# A fitted model's guesses for real and hypothetical materials (not first-principles results)

ML-r2SCAN+rVV10 gives glassy In2O3-WO3-Ga2O3 (molar ratio 42.5:42.5:15) (remark: a learned potential made the glass) a ΔE_form of -1.99 eV/atom. an ML model of a dielectric-dependent hybrid + SOC gives PbSn0.5Ti0.5O3/La0.5Y0.5ScO3 on Ba0.5Sr0.5HfO3(001) (remark: this method failed a lab check) a conduction band lineup (second layer measured from the first layer) of 2.27 eV. ML-hybrid DFT (HSE06) gives the Ni-Pd compound NiPd3 (space group P-6m2) a predicted band gap of 0.00 eV. ML-DFT (r2SCAN) gives an amorphous SiO2/HfO2 stack with an oxide layer whose cations are 75% lithium and 25% thorium (remark: a learned potential made the glass; this method failed a lab check; the HfO2 is largely crystalline) a threshold-voltage change (ΔVTH) of -0.838 V. ML-r2SCAN+rVV10 with HSE06 band edges gives Pnma MoGe2(101) on Ia-3 La2O3(110) (remark: this method failed a lab check) a ΦBn of 1.72 eV. ML-r2SCAN+rVV10 with HSE06 band edges predicts that ZrO2(100) (P42/nmc)/SrZrO3(110) (Pm-3m) has a valence band lineup (film measured from the substrate) of -0.39 eV. ML-r2SCAN+rVV10 gives Sb(0001) on a Ta2Si(112) substrate (remark: this method failed a lab check) a work of separation of 1.77 J m-2. ML-hybrid DFT (HSE06) predicts that a Ge interstitial (Ge_i) in Li2GeO2 (space group Immm) (remark: further charges may be stable) has a donor level (+/0) above Ev of 1.58 eV. ML-RPBE gives the (102) surface of MgSnAsP (space group I212121) a C adsorption energy (RPBE) of 3.47 eV. ML-hybrid DFT (HSE06) gives Hf2SbNi4P4 (space group Pm) a predicted band gap of 0.00 eV. ML-DFT (r2SCAN) predicts that the (131) surface of samarium dysprosium niobium carbide (SmDyNb4C8) (space group Cmmm) has a work function φ of 3.46 eV. ML-DFT (r2SCAN) predicts that the Mn-Au-Zn compound MnAu6Zn (space group Cmcm) has a formation energy of -0.16 eV/atom.